Surrogate-model predictions

CdTe in F-43m, Be migration by the interstitial mechanism, zinc-blende, charge +2; surrogate r2SCAN; migration barrier 0.61 eV